Crystal	Space group	Functional	Result
Nb2Mo2C3	Immm	ML-DFT-r2SCAN	Drude plasma frequency calculated with r2SCAN 4.72 eV
La2 Pd1 Rh1	Pnma	ML-DFT-r2SCAN	free-carrier plasma frequency 2.70 eV
Pt1 Rh1 V1 Zn1	Amm2	ML-DFT-r2SCAN	free-carrier plasma frequency 2.74 eV
Zn3Ga6Co5Cu25Si	P1	ML-DFT-r2SCAN	free-carrier plasma frequency 3.54 eV